Estimated by a model fitted to DFT

Crystal; Space group; System; Theory; Migration barrier [eV]
SZn; F-43m; diffusion of interstitial Sc, zinc-blende, q=+1; ML-r2SCAN meta-GGA; 1.09
Rh; Fm-3m; H migration by the vacancy mechanism, fcc, on Rh's site, paired with a vacancy of Rh; ML-estimated r2SCAN meta-GGA; 0.89
Al5O12Y3; Ia-3d; diffusion of interstitial Ge, garnet, q=0; ML-estimated r2SCAN meta-GGA; 0.53
GeO2; P42/mnm; diffusion of interstitial As, rutile, q=+1; ML-predicted r2SCAN meta-GGA; 0.77
GeSi; F-43m; diffusion of interstitial Ni, ordered zinc-blende, q=+1; ML-estimated HSE06 hybrid DFT; 0.34
HfO2; Pca21; vacancy-assisted diffusion of substitutional Cd on Hf sites, polar orthorhombic, q=-6; ML-predicted r2SCAN meta-GGA; 2.38
GaP; F-43m; diffusion of interstitial Br, zinc-blende, q=+1; estimated r2SCAN meta-GGA; 1.24
F3Y; Pnma; diffusion of interstitial Hf, orthorhombic, q=+2; estimated r2SCAN meta-GGA; 1.76
NTa; P-6m2; vacancy-assisted diffusion of substitutional Sn on N sites, WC-type; ML-estimated r2SCAN meta-GGA; 4.77
Ga2O3; C2/m; B migration by the interstitial mechanism, β-phase, charge -1; surrogate r2SCAN meta-GGA; 1.63
La2O3; P-3m1; vacancy-assisted diffusion of substitutional Na on La sites, hexagonal, q=-5; ML-predicted r2SCAN meta-GGA; 1.76
Al2O3; R-3c; Sb migration by the interstitial mechanism, corundum, charge +1; surrogate HSE06 hybrid DFT; 1.96
OSn; P4/nmm; diffusion of interstitial Fe, tetragonal, q=+1; estimated r2SCAN meta-GGA; 0.48
BeO; P63mc; vacancy-assisted diffusion of substitutional Ge on Be sites, wurtzite, q=-2; surrogate HSE06 hybrid DFT; 2.25
Si; Fd-3m; diffusion of interstitial Y, diamond-cubic, q=+3; ML-HSE06 hybrid DFT; 1.58
GaAs; F-43m; Al migration by the interstitial mechanism, zinc-blende, charge -1; ML-estimated r2SCAN meta-GGA; 1.11
SiC; F-43m; Sr migration by the vacancy mechanism, 3C, on Si's site, paired with a vacancy of Si, charge 0; surrogate r2SCAN meta-GGA; 4.58
O2Ti; I41/amd; diffusion of interstitial F, anatase, q=-1; ML-r2SCAN meta-GGA; 0.53
CaF2; Fm-3m; diffusion of interstitial Ga, fluorite-type, q=+1; ML-predicted r2SCAN meta-GGA; 1.21
MgO; Fm-3m; vacancy-assisted diffusion of substitutional Ag on Mg sites, rock-salt, q=-3; ML-predicted r2SCAN meta-GGA; 2
CdTe; F-43m; diffusion of interstitial Zr, zinc-blende, q=0; surrogate r2SCAN meta-GGA; 0.92
InP; F-43m; vacancy-assisted diffusion of substitutional W on In sites, zinc-blende, q=0; ML-r2SCAN meta-GGA; 2.1
ZrO2; P42/nmc; Mn migration by the interstitial mechanism, tetragonal, charge +1; ML-r2SCAN meta-GGA; 1.9
AlAs; F-43m; La migration by the interstitial mechanism, zinc-blende, charge +3; surrogate r2SCAN meta-GGA; 1.54
O2Sn; P42/mnm; diffusion of interstitial Mo, rutile, q=+6; ML-estimated r2SCAN meta-GGA; 1.29
CTa; Fm-3m; vacancy-assisted diffusion of substitutional Re on C sites, rock-salt; ML-estimated r2SCAN meta-GGA; 4.22
C; Fd-3m; Ti migration by the interstitial mechanism, diamond-cubic, charge +4; estimated r2SCAN meta-GGA; 2.59
AlLaO3; R-3c; diffusion of interstitial As, rhombohedral, q=+5; surrogate r2SCAN meta-GGA; 2.75
OZn; P63mc; diffusion of interstitial vanadium, wurtzite, q=+4; surrogate r2SCAN meta-GGA; 1.34
NiSi; Pnma; vacancy-assisted diffusion of substitutional C on Si sites, orthorhombic; surrogate r2SCAN meta-GGA; 1.26
NZr; Fm-3m; vacancy-assisted diffusion of substitutional Pt on Zr sites, rock-salt; estimated r2SCAN meta-GGA; 3.69
AsB; F-43m; diffusion of interstitial Pd, zinc-blende, q=+1; surrogate r2SCAN meta-GGA; 0.99